Estimates for ideal, clean interfaces

estimated r2SCAN+rVV10 predicts that Pnma TiB(210) on R-3m Ca2PI(10-14) (remark: this method failed a lab check: work of separation) has a work of separation of 1.3 J/m². estimated r2SCAN+rVV10 gives NdZn(111)/antimony(0001) a work of separation of 1.84 J/m². estimated r2SCAN+rVV10 gives Ti₈Se₃(001)/zirconium tritelluride (001) a work of separation of 1.81 J/m². estimated r2SCAN+rVV10 predicts that ZrW₂(111)/hexagonal gallium nitride (101̄0) (remark: this method failed a lab check: work of separation) has a work of separation of 3.39 J/m². estimated r2SCAN+rVV10 gives Im-3m Mo(110) on P4/mcc NbTe4(110) a work of separation of 2.31 J/m². estimated r2SCAN+rVV10 gives Hf₃Si₂(100)/LaCu₂(0001) a work of separation of 3.59 J/m². estimated r2SCAN+rVV10 predicts that Fm-3m Ir(111) on P63/mmc Mg(10-11) has a work of separation of 3.68 J/m². estimated r2SCAN+rVV10 gives aluminum(100)/sodium telluride (110) (remark: this method failed a lab check: work of separation) a work of separation of 0.46 J/m². estimated r2SCAN+rVV10 predicts that Fm-3m HoS(100) on Fm-3m LaN(100) (remark: this method failed a lab check: work of separation) has a work of separation of 1.85 J/m². estimated r2SCAN+rVV10 predicts that R-3c Ni3C(01-12) on P3221 SiO2(10-11) (remark: this method failed a lab check: work of separation) has a work of separation of 2.3 J/m². estimated r2SCAN+rVV10 predicts that the interface between magnesium(0001) and cuprous oxide (111) (remark: this method failed a lab check: a work of adhesion's change between two substrates) has a work of separation of 2.34 J/m². estimated r2SCAN+rVV10 gives Pd₃Sn(111)/iron diphosphide (010) (remark: this method failed a lab check: work of separation) a work of separation of 2.73 J/m². estimated r2SCAN+rVV10 gives titanium trialuminide (001)/yttrium sesquicarbide (100) a work of separation of 2.57 J/m². estimated r2SCAN+rVV10 gives Sn(100) on LiF(110) (rock salt structure) (remark: this method failed a lab check: a work of adhesion's change between two substrates) a work of separation of 0.33 J/m². estimated r2SCAN+rVV10 gives rhenium(101̄0)/nickel carbide (011̄2) a work of separation of 5.33 J/m². estimated r2SCAN+rVV10 predicts that aluminum(110)/yttrium orthovanadate (100) (remark: this method failed a lab check: work of separation) has a work of separation of 0.87 J/m². estimated r2SCAN+rVV10 gives silicon disulfide (110)/titanium dioxide (112) (I4₁/amd) a work of separation of 0.22 J/m². estimated r2SCAN+rVV10 predicts that Ga₂AsP(100) [zincblende (110)]/strontium manganite (110) has a work of separation of 1.46 J/m². estimated r2SCAN+rVV10 gives Sr₃SnO(110)/RbLuSe₂(101̄4) (remark: this method failed a lab check: work of separation) a work of separation of 0.45 J/m². estimated r2SCAN+rVV10 predicts that the interface between iridium(001) and ruthenium diboride (210) (remark: this method has passed no lab check, and failed one on pairs that react) has a work of separation of 4.6 J/m². estimated r2SCAN+rVV10 gives barium zinc fluoride (010)/cadmium tin phosphide (110) a work of separation of 0.6 J/m². estimated r2SCAN+rVV10 predicts that Bi₃Se₄(0001)/NaInS₂(101̄4) (remark: this method failed a lab check: work of separation) has a work of separation of 0.29 J/m². estimated r2SCAN+rVV10 predicts that C2/m NbTe2(10-1) on R-3m NaScO2(10-14) (remark: this method failed a lab check: work of separation) has a work of separation of 0.28 J/m². estimated r2SCAN+rVV10 predicts that LuIr₂(111)/iridium oxide (101) has a work of separation of 4.63 J/m².